Surrogate-model predictions for known or invented materials (not calculations).

Calculations on lanthanum fluoride selenide (101̄0) (P6₃/mmc) on titanium nitride (100) (Fm3̄m), fit 2 with ML-r2SCAN+rVV10 (remark: this method failed a lab check) yield a work of separation of 0.65 J/m². Calculations on BaTiSi₃O₉ (0001) (P6̄c2) on sodium fluoride (100) (Fm3̄m) with ML-r2SCAN+rVV10 (remark: this method failed a lab check) yield a work of separation of 0.83 J/m². With ML-r2SCAN+rVV10, we obtain for iron trigallide (001) (P4₂/mnm) on titanium diboride (101̄2) (P6/mmm) (remark: this method failed a lab check) a work of separation of 3.80 J/m². With ML-r2SCAN+rVV10, we obtain for silver (110) (Fm3̄m) on silica (101) (I4̄2d) (remark: this method failed a lab check) a work of separation of 1.54 J/m².